Approximate values from a learned model for real and hypothetical materials:

I41/amd Mg2NF(001) on Pn-3m SiC2N4(111) | ML-r2SCAN+rVV10 (remark: this method failed a lab check) | work of separation: 1.2 J/m²
Ta₅Si₃ deposited on AlN (0001) | ML-r2SCAN with HSE06 band edges (remark: this method failed a lab check) | electron barrier: 2.5 eV
R3m InSe (0001) contacted by Cmcm NiB (110) | ML-r2SCAN+rVV10 with HSE06 band edges (remark: this method failed a lab check) | electron barrier: -0.1 eV
MoCd8As15 (P1) | ML-r2SCAN+rVV10 | mean electron effective mass: 1.1 electron masses
film of F4̄3m CdSe (100) on Pn3̄m Cu₂O (110), lattice match 2 | ML-r2SCAN+rVV10 with HSE06 band edges | valence offset (film less substrate): -0.5 eV
Sr(NH₂)₂ (I4₁/amd, tetragonal), N-site vacancy (VN) | ML-hybrid DFT (HSE06) (remark: further charges may be stable) | transition level above valence band (+1/0): 3.3 eV
BaAs₂O₆ (C2/c, monoclinic) | ML-DFT (r2SCAN) (remark: without LO-TO splitting) | highest zone-center phonon frequency: 912 cm⁻¹
film of R3̄m KPrS₂ (101̄4) on P6̄2m NaO (101̄0) | ML-r2SCAN+rVV10 with HSE06 band edges (remark: 4f levels left out) | valence offset (film less substrate): 0.5 eV
Fddd Sc₂S₃ (001) contacted by Fd3̄m YNi₂ (110) | ML-r2SCAN+rVV10 with HSE06 band edges (remark: this method failed a lab check) | electron barrier: 0.2 eV
LuScO₃ (P6₃cm, hexagonal) | ML-DFT (r2SCAN) (remark: without LO-TO splitting) | highest zone-center phonon frequency: 701 cm⁻¹
ScTeI₇ (R3̄, rhombohedral) | ML-r2SCAN+rVV10 | mean electron effective mass: 1.9 electron masses
SrPbOTe (Pnma, orthorhombic) | ML-r2SCAN+rVV10 | bulk modulus: 36 GPa
amorphous Al₂O₃–SrO (60 mol% Al₂O₃, 40 mol% SrO) | ML-DFT (r2SCAN) (remark: a learned potential made the glass) | static dielectric constant: 9
Al (Fm-3m), dilute Rh solute | ML-DFT (r2SCAN) | heat of solution from its element: -2.2 eV
I4/mmm Ca₂ZnN₂ (001) contacted by Fm3̄m NiSi₂ (111) | ML-r2SCAN+rVV10 with HSE06 band edges (remark: this method failed a lab check) | electron barrier: 0.6 eV
Ta₁₀C₉ (R3̄m, rhombohedral) | ML-DFT (r2SCAN) | estimated band gap: 0.0 eV
Cd3ZnSe4 (P-43m), neutral Cd vacancy, Cd-rich | ML-DFT (r2SCAN) | formation energy: 3.6 eV
amorphous Ga31Sn28Ge24Zn17 oxide | ML-DFT (r2SCAN) (remark: a learned potential made the glass) | static dielectric constant: 12
amorphous Sb39Ge5S42Te14 | ML-DFT (r2SCAN) (remark: a learned potential made the glass) | static dielectric constant: 26
Ag₈Ga₈TeSe₇S₈ (P1, triclinic), (12̄1) facet | ML-DFT (r2SCAN) | surface energy: 0.4 J/m²
ScNi2Ga on GaSb(001) | ML-r2SCAN with HSE06 band edges (remark: this method failed a lab check) | electron barrier: 0.1 eV
Ba₂Y₃Pu₃S₁₃ (Pnma, orthorhombic) | ML-r2SCAN+rVV10 | hole mass: 1.7 m_e
CsThS₂F (Pm, monoclinic), migration of the F vacancy, ion charge: -1, path: the easiest | ML-r2SCAN+rVV10 on a learned potential's paths | migration barrier: 0.9 eV
WN2 (P6422), Ta on W's site | an ML model of the study of a defect (r2SCAN, against HSE06's band edges) (remark: further charges may be stable) | defect's formation energy in mid-gap, under the growth that favours it: 1.3 eV
Mg2In3Ga3 (Pmmm) | ML-DFT (r2SCAN) | shear modulus: 11 GPa
single-layer BiOCl on an Au (110) electrode | ML-r2SCAN+rVV10 with HSE06 band edges (remark: this method failed a lab check) | electron barrier: -0.1 eV
MgIn7AgAu7 (P4/mmm) | ML-DFT (r2SCAN) | shear modulus: 14 GPa
YGe on Cd2SeTe(001) | ML-DFT (r2SCAN) | interface energy: -0.9 J/m²
Mo2Ga5 (P4/mbm) | ML-DFT (r2SCAN) | estimated band gap: 0.0 eV
Pt₂Bi₃O (P2₁, monoclinic) | ML-r2SCAN+rVV10 | plasma frequency: 2.8 eV
Pt (001)/Y₂O₃ (110) (bixbyite type) interface | ML-r2SCAN+rVV10 with HSE06 band edges | electron barrier: 3.0 eV
CuGa₃As₂Te₂ (Cc, monoclinic) | ML-GW (G₀W₀@HSE06) | estimated band gap: 1.1 eV